These calculated values have been blurred a little, so none is exact

rutile GeO2, Ga_Ge-Ga_Ge complex by approximate HSE06 -> pair binding energy at total charge 0 0.28 eV
α-Al2O3, Ga_Al-Mg_Al pair by approximate HSE06 -> association energy for Ga_Al(+1) + Mg_Al(+1) → Ga_Al–Mg_Al(+2) -0.44 eV